Estimates, from a fitted model

# ML-estimated melting point [kelvins]; ML-estimated Debye temperature [kelvin]
Al2Sn: 719, 290
SeSiTi2: 1925, 480
CsHg1.94Sr0.06: 517, 86
BAs2: 1270, 430
Tm2Ni2Mn: 1264, 240
Rb4NaAl3O7: 1419, 360
BeSi: 1201, 740
K4Sb3F13: 693, 230